CaLa3Ti4O12 (space group Pna21) was studied in ML-r2SCAN+U, where its bulk modulus equals 173 GPa. Within ML-r2SCAN+rVV10, a-As$_{0.19}$Sb$_{0.29}$Te$_{0.52}$ (remark: a learned potential made the glass) is found to have a density of 5.73 g/cm³. Within ML-DFT (r2SCAN), the Ca_Zn–Zn_Ca double antisite in Zn$_{4}$CaO$_{5}$ (space group I4/m, No. 87) (charge: 0) is found to have an energy to exchange two nearby atoms of -0.05 eV. Y$_{6}$Sc$_{3}$TaCo$_{6}$Rh$_{2}$ (space group R-3m, No. 166) was studied in ML-DFT (r2SCAN), where its shear modulus equals 42.3 GPa. A dilute Ba impurity in silver (space group R-3m, No. 166) was studied in ML-r2SCAN+rVV10, where its heat of solution from its element equals 0.90 eV. Within ML-r2SCAN+rVV10, CuS(0001) (P6$_{3}$/mmc) on top of Cr$_{5}$B$_{3}$(101) (I4/mcm), coincidence cell 3 (remark: this method failed a lab check) is found to have a work of separation of 3.53 J/m². La$_{5}$Nb$_{2}$O$_{12}$ (space group C2/m, No. 12) was studied in ML-hybrid DFT (HSE06), where its electronic permittivity equals 4.42. amorphous S88Y12 oxide was studied in ML-DFT (r2SCAN) (remark: a learned potential made the glass), where its formation energy equals -2.20 eV/atom. Within ML-DFT (r2SCAN), TlBiK2F8 (space group I4/mmm) is found to have a hole mass of 3.7 m_e. Within ML-r2SCAN+rVV10, Y$_{3}$In$_{21}$Sb$_{2}$N$_{26}$ (10-11) (space group R-3c, No. 167) is found to have an ionization energy of 4.64 eV. Within ML-r2SCAN with HSE06 band edges, a vacancy on the antimony sublattice in Ag$_{3}$SbO$_{3}$ (space group I-43m, No. 217) (remark: further charges may be stable) is found to have a transition level above valence band (+1/0) of 0.49 eV. Within ML-DFT (r2SCAN), the Pt_Cu–Cu_Pt double antisite in HfPt$_{4}$Cu$_{3}$ (space group I4/mmm, No. 139) (charge: 0) is found to have an energy to exchange two nearby atoms of 0.51 eV. Within ML-DFT (r2SCAN), a Rh$_{2}$Ge/AlAs(001) Schottky junction is found to have an interface energy of 0.68 J/m². Na$_{12}$Co$_{5}$Pt$_{6}$O$_{11}$ (space group P2$_{1}$/m, No. 11) was studied in ML-DFT (r2SCAN), where its plasma frequency equals 1.78 eV. Within ML-r2SCAN+rVV10, quasi-harmonic to first order, lithium gallium telluride (space group I4/mcm, No. 140) is found to have a mean linear thermal expansion at 300 K by r2SCAN of 25.2 10⁻⁶/K. Within ML-DFT (r2SCAN), RbH2PO4 (space group P21/c) is found to have a bulk modulus of 24.5 GPa.